ML-r2SCAN+rVV10 predicts that AgScTe2 in I-42d has a vib. free energy (100 K) of 11.3 meV atom⁻¹.
ML-r²SCAN predicts that HoAgO2 in R-3m has a highest zone-center longitudinal optical phonon frequency of 641 cm^-1.
ML-r2SCAN with HSE06 band edges predicts that In_{S} in AgInS2 in I-42d (in the growth that favours it most) (remark: further charges may be stable) has a defect formation energy ΔH_D,q (q = +1, E_F = E_V) of 1.77 eV.
ML-r2SCAN+rVV10 gives Mo3S7Cl4 in P21/c a m_e* (DOS) of 5.2 mₑ.
ML-r²SCAN predicts that YAlSi in I41md has an absorptive part of the interband relative permittivity at 1.5 eV of 26.8.
ML-r2SCAN+rVV10 predicts that PrOBr in P4/nmm (at 300 K) has a lattice thermal conductivity κ_L for 100 nm grains of 4.9 W m⁻¹ K⁻¹.
ML-r2SCAN+U gives MnTi3Sb2(SO4)6 in P1 a splitting between the top valence band and the next same-spin band of 0.118 eV.
ML-r²SCAN gives neutral V_{Te} in Tb3GaTe2 in Immm (remark: 4f moments left out) a ΔM_tot per vacancy of 0.002 μB.